Estimates, from a fitted model

For each compound: ML-estimated static dielectric constant; ML-estimated melting point [kelvins]
AgTa0.85Nb0.15O3 | 340 1657
Ca2CdSi2O7 | 11 1689
Sr3Nb2NiO9 | 29 2243
Sm2Mo3H2Se2O17 | 11 1107
Ba4Ru3O10 | 41 1699
Hg2N3 | 14 607
YTeBiSe2 (R-3m, #166) | 50 1367
Ba2Ca3Nb4O15 | 49 1901
SrTiNb2O8 | 58 1746
Ca4GdCo3S10 | 14 1477